Machine-learning estimates, not calculations

cubic HfRu(110) on top of hexagonal VP(10-10); ML-r2SCAN+rVV10; work of separation 3.52 J/m²
CsCl-type TiRe(100) on top of inverse perovskite Ti3AlN(110); ML-r2SCAN+rVV10; work of separation 5.81 J/m²
monoclinic Al2O3(100) on top of trigonal HfS2(0001); ML-r2SCAN+rVV10; work of separation 0.28 J/m²
I4/mmm OsAl2(110) on P63/mmc SrCuAs(10-10); ML-r2SCAN+rVV10; work of separation 1.88 J/m²
CsCl-type TiTc(110) on top of tetragonal NbP(001); ML-r2SCAN+rVV10; work of separation 4.46 J/m²
C2/m CoGe(100) on P6/mmm YB2(10-11); ML-r2SCAN+rVV10; work of separation 2.97 J/m²
hexagonal TiSe(10-10) on top of orthorhombic Cu3Sn(001); ML-r2SCAN+rVV10; work of separation 0.96 J/m²
P63/mmc Zr(10-10) on P6/mmm HfB2(10-11); ML-r2SCAN+rVV10; work of separation 4.02 J/m²
orthorhombic InS(101) on top of orthorhombic BaCu2S2(100); ML-r2SCAN+rVV10; work of separation 0.97 J/m²
tetragonal CuAl2(211) on top of rhombohedral BaGeF6(01-12); ML-r2SCAN+rVV10 (remark: this method failed a lab check: work of separation); work of separation 0.79 J/m²
CuZn(110) in contact with cubic perovskite-type KTaO3(110); ML-r2SCAN+rVV10 (remark: this method failed a lab check: a work of adhesion's change between two substrates); work of separation 0.71 J/m²
Pb(111) in contact with HfO2(100) (polar orthorhombic hafnia type); ML-r2SCAN+rVV10 (remark: this method failed a lab check: a work of adhesion's change between two substrates); work of separation 0.48 J/m²
CsCl-type YAg(100) on top of tetragonal Ca4As2O(001); ML-r2SCAN+rVV10 (remark: this method failed a lab check: work of separation); work of separation 1.08 J/m²
hexagonal YGa2(10-11) on top of cubic Ge(100); ML-r2SCAN+rVV10 (remark: this method failed a lab check: work of separation); work of separation 1.65 J/m²
hexagonal VB2(10-12) on top of orthorhombic CuTe(001); ML-r2SCAN+rVV10; work of separation 1.46 J/m²
Cmcm FeAl6(111) on Fm-3m Ni(100); ML-r2SCAN+rVV10; work of separation 4.55 J/m²
tetragonal PbClF(001) on top of cubic AgBr(111); ML-r2SCAN+rVV10; work of separation 0.33 J/m²
hexagonal VB2(10-11) on top of B3 AlSb(110); ML-r2SCAN+rVV10 (remark: this method failed a lab check: work of separation); work of separation 1.31 J/m²
orthorhombic ZrSi(010) on top of cubic HoTl(111); ML-r2SCAN+rVV10; work of separation 2.15 J/m²
P21/c Co2Al9(101) on P3121 IrGe4(0001); ML-r2SCAN+rVV10; work of separation 2.69 J/m²
P-3m1 Ag2F(01-11) on P4/mmm CoPt(100); ML-r2SCAN+rVV10; work of separation 2.23 J/m²
cubic AgCl(100) on top of cubic KNiF3(100); ML-r2SCAN+rVV10; work of separation 0.83 J/m²
cubic AcH2(110) on top of tetragonal TaO2(110); ML-r2SCAN+rVV10; work of separation 1.52 J/m²
I41md NbP(001) on Fd-3m YPt2(100); ML-r2SCAN+rVV10; work of separation 3.48 J/m²
cubic LuMg(100) on top of orthorhombic ZrGe2(010); ML-r2SCAN+rVV10; work of separation 3.67 J/m²
hexagonal Co(0001) on top of hexagonal Na3P(10-10); ML-r2SCAN+rVV10 (remark: this method failed a lab check: work of separation); work of separation 0.68 J/m²
tetragonal BiOCl(001) on top of kesterite-type Cu2ZnSnS4(001); ML-r2SCAN+rVV10; work of separation 0.48 J/m²
Pm-3m NdHg(110) on Cmcm ZrSi2(010); ML-r2SCAN+rVV10; work of separation 2.61 J/m²
hexagonal NiAs(10-10) on top of D03 LaMg3(100); ML-r2SCAN+rVV10; work of separation 2.68 J/m²
hexagonal YB2(11-20) on top of cubic ScAl3(111); ML-r2SCAN+rVV10; work of separation 2.48 J/m²
I41/a BaWO4(101) on F-43m BeSe(110); ML-r2SCAN+rVV10; work of separation 0.57 J/m²
tetragonal CuMnAs(100) on top of hexagonal ZnS(10-10); ML-r2SCAN+rVV10 (remark: this method failed a lab check: work of separation); work of separation 1.08 J/m²